Estimates, from a fitted model

Recall: the ML-estimated direct energy gap of CuCrTe2 is 0.79 eV.
Recall: the ML-estimated elastic constant C44 of Ag3Ni is 60 GPa.
Recall: the ML-estimated lattice parameter a of ZnSmP2O [P-3m1] is 4.172 Å.